Estimates, from a fitted model

# ML-estimated band gap [eV]; ML-estimated enthalpy of formation [eV/atom]; ML-estimated atomic volume Ω [Å³ per atom]; ML-estimated Debye temperature [K]
DyAlP2, 1.6 -1.20 21.5 353
Sn0.75Si0.25, 0.42 0.02 29.6 248
Li2HgSe4Si, 2.2 -0.83 23.6 210
CsSrF2.85H0.15, 9.7 -3.55 21.0 254
Ag2SiTe1.5Se1.5, 1.3 -0.24 26.5 158
Cd0.99Ga0.03Sb0.01Te0.97, 1.4 -0.49 33.2 162
K0.03Rb0.97CeS2, 2.6 -2.14 29.9 238
Zn2Cl2O7, 6.8 -0.58 13.69 322
Mn0.03Fe0.97CuO2, 1.3 -1.34 11.36 423
KCl0.92Br0.08, 8.0 -2.25 31.6 223
Cs3Sb1.28In0.72Br9, 2.4 -1.37 37.6 129
Ba3Dy2V5Tl3S20, 1.6 -1.31 24.8 214
BaTlSe3, 1.4 -1.04 30.6 156
PbTe0.6O0.35N0.003S0.047 (Fm-3m, #225), 0.60 -0.62 28.2 155
Na2Zn(ZrSe3)2, 1.7 -1.37 25.1 199
LuBr3, 5.3 -2.12 33.2 136